formula; symmetry; theory; remark; result
(013) In2Au2Ba surface; Pnma, no. 62; ML-r2SCAN; -; surface energy γ 0.68 J/m²
(131) AgNa2Sb surface; Cmcm, no. 63; ML-r2SCAN; -; ionization potential (IP) 3.70 eV
CaPd2Si; Cmcm; ML-r2SCAN; -; formation energy -0.82 eV per atom
In0.8125Al0.1875As0.375P0.625/Ge interface, (110) orientation, at the in-plane lattice constant of Al0.75Ga0.25As; -; ML-HSE06 with spin–orbit coupling; this method failed a lab check; barrier height for holes going from In0.8125Al0.1875As0.375P0.625 to Ge -0.71 eV
Nb12InTlSi4C6; P-6; ML-r2SCAN, quasi-harmonic to first order; -; direction-averaged linear expansion coefficient α_L(300 K) computed with the r2SCAN functional 6.6 ppm/°C
Cd2MgAs2; P4_2/nmc, no. 137; ML-HSE06; -; predicted band-gap energy 0.74 eV
Ca3MgW2O9; C2; ML-r2SCAN+U; -; m_h 6.2 m0
MgGe2Se5; I-42d, no. 122; ML-r2SCAN+rVV10; -; m_h 1.34 m0